- Y(0001)–1L-MoSSe (S side down) interface: ML-r²SCAN+rVV10 with HSE06 band edges (remark: this method failed a lab check) electron barrier 0.6 eV
- monolayer Bi2Se3 on Pd(111): ML-r²SCAN+rVV10 with HSE06 band edges (remark: this method failed a lab check) electron barrier -0.5 eV